Surrogate-model predictions

ML-predicted r2SCAN+rVV10 predicts that cubic magnesium aluminate (110)/cubic aluminum phosphide (110) has a separation work of 1.65 J/m^2.

ML-predicted r2SCAN+rVV10 gives P-4m2 InGaP2(001) [zincblende (100)] on P-43m Cu3TaSe4(100) a separation work of 0.87 J/m^2.

ML-predicted r2SCAN+rVV10 predicts that tetragonal PdHg (110)/rhombohedral zinc metatitanate (0001) (remark: this method failed a lab check: work of separation) has a separation work of 0.91 J/m^2.

ML-predicted r2SCAN+rVV10 predicts that monoclinic barium bismuthate (111)/rhombohedral RbTbSe2 (10-14) has a separation work of 0.89 J/m^2.